{"compound": "Ba4Sr6Si5Ir10", "space_group": "No. 6", "method": "ML-DFT (r2SCAN)", "mass density [g/cm³]": 8.54}